Rough figures, taken from calculations and perturbed at random.

Checked the approximate HSE06 hybrid DFT binding energy (positive if they attract) (between neutral defects) for the In_Ga-N_As complex in GaAs (gallium arsenide) and got about 0.32 eV.
If you need the metastable transition level above valence band (-2/-3) for Ge on Si's site next to a vacancy of Si in β-Si3N4 (P63/m) (remark: Ge_Si–v_Si can rearrange into a lower defect), approximate r2SCAN meta-GGA gives about 2.34 eV.
Going by approximate r2SCAN meta-GGA, the transition level above valence band (0/-1) for Al on Si's site next to Sc on Si's site in 4H-SiC (P63mc) should be 0.48 eV.
The value we adopt for the approximate r2SCAN meta-GGA upper bound on the migration barrier (in all three dimensions) of Cu migration by the interstitial mechanism in BeO (P63mc, wurtzite, charge 0, unpaired electrons: 1) is about 1.2 eV.
The approximate LDA (VASP, mesh ang: 32) value of the segregation energy per defect for the Co Σ9(114) GB (model 2) with two interstitial C atoms at positions 1 and 3 is -0.27 eV.
Checked the approximate r2SCAN meta-GGA upper bound on the migration barrier (in all three dimensions) for B migration by the interstitial mechanism in LaAlO3 (R-3c, rhombohedral, charge +3) and got 1.9 eV.
Method: approximate HSE06 hybrid DFT; property: top of the highest hop in which the guest moves; structure: vacancy-mediated Al diffusion on the Ga sublattice in GaP (gallium phosphide) (triply negative); value: about 1.69 eV.
The short answer is that the approximate PBE0 binding energy (positive if they attract) (Ga_Zr(0) + La_Zr(0) → Ga_Zr–La_Zr(0)) for Ga on Zr's site next to La on Zr's site in monoclinic ZrO2 (P21/c) (remark: the host may rearrange around Ga_Zr–La_Zr(0)) is about 1.8 eV.
